A fitted model's guesses for real and hypothetical materials (not calculations)

Crystal  Symmetry  Functional  Total solar absorptance of an opaque surface [%]
Th3NbIn2N2  P3m1, no. 156  ML-DFT-r2SCAN  41.7
Ca3Zn9Fe8Au14  R3m  ML-DFT-r2SCAN  32.2
Mg2Ag2Ga3  C2/m, no. 12  ML-DFT-r2SCAN  24.5
Ca2Mn3NiIr3Au2  C2/m, no. 12  ML-DFT-r2SCAN  42.6
Mg6Au5Ge  Cmmm  ML-DFT-r2SCAN  14.3
Nb3Ag2Ga4  C2/m, no. 12  ML-DFT-r2SCAN  46.6
CrNi3MoRh  P-3m1, no. 164  ML-DFT-r2SCAN  31.8
Sr5Nb4Zn3Rh5  P21/m  ML-DFT-r2SCAN  48.0